At the ML-r²SCAN level, Al3ZrZn2 (space group P4/mmm) shows a Pugh ratio (K/G) of 1.58. According to ML-r²SCAN, LaY2Pd2 (space group P4/mbm) has a Pugh ratio (K/G) of 4.70. At the ML-r²SCAN+rVV10 level, MgGa2Se4 (space group P-42m) shows a Pugh ratio (K/G) of 2.02. At the ML-r²SCAN level, Ti10Ga8Ni4Ru (space group Pm) shows a Pugh ratio (K/G) of 1.88. According to ML-r²SCAN, Cu2MgSiSe4 (space group I-42m) has a Pugh ratio (K/G) of 2.58. At the ML-r²SCAN+U level, Ca3Cr2Si4O14 (space group C2/c) shows a Pugh ratio (K/G) of 2.09. According to ML-r²SCAN, Ca2Ta2TiZn2Ge6 (space group P2_1/m) has a Pugh ratio (K/G) of 1.59. According to ML-r²SCAN, Fe4Co8SbSn3 (space group R-3m) has a Pugh ratio (K/G) of 2.03. At the ML-r²SCAN level, Li2BaZn (space group C2/m) shows a Pugh ratio (K/G) of 2.59. At the ML-r²SCAN level, Ba2P2O7 (space group C2/m) shows a Pugh ratio (K/G) of 2.92. According to ML-r²SCAN+rVV10, Zn4Te2SeS (space group C2/m) has a Pugh ratio (K/G) of 2.17. According to ML-r²SCAN, LaP5 (space group P2_1/m) has a Pugh ratio (K/G) of 1.81. According to ML-r²SCAN, Co18Ge5S15 (space group P6_3mc) has a Pugh ratio (K/G) of 1.66. According to ML-r²SCAN+rVV10, K2Tl4Si3F18 (space group Cmce) has a Pugh ratio (K/G) of 2.84. At the ML-r²SCAN level, Cr3Sn2Si3 (space group I4cm) shows a Pugh ratio (K/G) of 1.178. According to ML-r²SCAN, Sr2Ir2In (space group P4/mbm) has a Pugh ratio (K/G) of 2.24. At the ML-r²SCAN level, Sr2Zr3Pa3O11 (space group P-1) shows a Pugh ratio (K/G) of 1.98. According to ML-r²SCAN, V5Zn (space group P4/mmm) has a Pugh ratio (K/G) of 2.51. According to ML-r²SCAN, TeRuAs (space group P-62m) has a Pugh ratio (K/G) of 1.56. At the ML-r²SCAN level, Li4Sn4(C2O4)3F6 (space group P-1) shows a Pugh ratio (K/G) of 1.59. At the ML-r²SCAN level, Nb2Ni9Cu (space group P4/mmm) shows a Pugh ratio (K/G) of 2.27. At the ML-r²SCAN level, CdRhCl6 (space group R-3) shows a Pugh ratio (K/G) of 2.12. According to ML-r²SCAN, NaInCuO4 (space group I4_1/a) has a Pugh ratio (K/G) of 2.49. At the ML-r²SCAN+rVV10 level, TbSc2Bi4Se10 (space group R-3m) shows a Pugh ratio (K/G) of 2.54.